Learned estimates of DFT results for materials that may not exist.

With ML-r²SCAN, we obtain for NiAu₂Zn (space group #166) an interband ε2 (0.75 eV) of 33.5.
Calculations on AgZrP₄O₁₂ (space group #15) with ML-r2SCAN+U yield an elastic constant (C13) of 32 GPa.
With ML-r²SCAN, we obtain for N₃Be (space group #63) an interband ε2 (0.5 eV) of 8.5.
Calculations on LaPdAuSn₂ (space group #129) with ML-r²SCAN yield a formation energy with spin-orbit coupling of -0.81 eV/atom.